Estimated by a model fitted to DFT

| formula | space group | case | method | remark | result |
|---|---|---|---|---|---|
| diamond cubic Si | Fd-3m | Te on Si's site next to interstitial Co | estimated HSE06 | shallow levels aren't counted | ε(0/+) − E$_v$ 1.1 eV |
| anatase titanium dioxide | I4$_1$/amd, No. 141 | F$_\text{O}$-Hf$_\text{Ti}$ associate | ML-predicted HSE06 | - | E$_b$ ((F$_\text{O}$-Hf$_\text{Ti}$)[+] from F$_\text{O}$[+] + Hf$_\text{Ti}$[0], > 0 is attractive) -0.1 eV |
| HZO | Pc, No. 7 | C$_\text{Hf}$-Ta$_\text{Hf}$ associate, modeled as an ordered alloy | ML-estimated HSE06 | - | E$_b$ ((C$_\text{Hf}$-Ta$_\text{Hf}$)[-] from C$_\text{Hf}$[2-] + Ta$_\text{Hf}$[+], > 0 is attractive) 0.77 eV |
| Si2N2O | Cmc21 | Nb on Si's site next to interstitial Mn | ML-predicted HSE06 | - | E$_b$ ((Nb$_\text{Si}$-Mn$_\text{i}$)[2+] from Nb$_\text{Si}$[+] + Mn$_\text{i}$[+], > 0 is attractive) -0.18 eV |